About these data: all values are estimated by a machine-learned model of the named method and are neither calculated nor measured. Some random noise has been added.

This section concerns substitutional magnesium on the Si site where Bi meets Si(100) (remark: an idealized interface), whose dopant segregation energy (best interface site relative to the semiconductor interior, negative if the interface is preferred) in ML-r2SCAN meta-GGA is -2.0 eV.
We consider interstitial sulfur in the interfacial region of Ga/Ge(100) (remark: an idealized interface), for which the ML-r2SCAN meta-GGA solute segregation energy (energy with the dopant at its preferred interface site less that with it in the semiconductor) is -2.94 eV.
In this work, the best-site segregation energy for an interstitial scandium atom at the interface of a-TiO2 on Si(100) (remark: an idealized interface; a learned potential made the glass) at the ML-r2SCAN meta-GGA level is -3.8 eV.
The ML-r2SCAN meta-GGA value of the interface segregation energy (referenced to the dopant inside the semiconductor, negative if the best interface site attracts it) for the copper interstitial at the junction of a-Al0.5Ca0.5O0.91N0.23 and Si3Ge(001) (remark: an idealized interface; a learned potential made the glass) is -0.29 eV.
The ML-r2SCAN meta-GGA result for the minimum segregation energy (interface minus semiconductor interior, at the most favourable site) of the Se_Ge substitutional defect sitting between the Ni2Si film and the Ge(100) surface (remark: an idealized interface) is -2.19 eV.
Modelling a single chromium interstitial at the interface between a-TiO2 and Si(100) (remark: an idealized interface; a learned potential made the glass) with ML-r2SCAN meta-GGA, one finds that the segregation energy per dopant atom is about 0.0 eV.
Density functional theory with ML-r2SCAN meta-GGA puts the dopant segregation energy (positive if the dopant prefers the semiconductor interior to every interface site) for the magnesium-on-Si substitution at an interface site in the K/SiGe(110) stack (remark: an idealized interface) at -2.1 eV.
